Machine-learning estimates for real and hypothetical materials (not simulated directly)

[ML-r²SCAN] tetragonal AlIr2Si [P4/mmm, tetragonal]: unscreened plasma energy of the conduction electrons = 6.29 eV
[ML-r²SCAN] tetragonal In3Ag12Ta [P4/mmm, tetragonal]: unscreened plasma energy of the conduction electrons = 4.87 eV